Estimates for ideal, clean interfaces

Crystal & Theory & Remark & Work of interfacial separation [J m⁻²] \\
\hline
Ag$_{3}$Sn(001)/KBr(100) & surrogate r2SCAN+rVV10 & this method failed a lab check: work of separation & 0.33 \\
TaMoN(001)/TiSe$_{2}$(0001) & surrogate r2SCAN+rVV10 & - & 1.36 \\
I4/mcm Pt3Ge(112) on Pnma CsPbBr3(010) & surrogate r2SCAN+rVV10 & this method failed a lab check: work of separation & 0.78 \\
TmAu(111)/Mg$_{3}$Sb$_{2}$(10$\bar{1}$1) & surrogate r2SCAN+rVV10 & this method failed a lab check: work of separation & 1.54 \\